# Machine-learning estimates

Calculations on the (101) surface of MgAu2S2 (I422) (from the bulk band edges) with ML-HSE06 yield a valence band maximum below the vacuum level of 6.13 eV.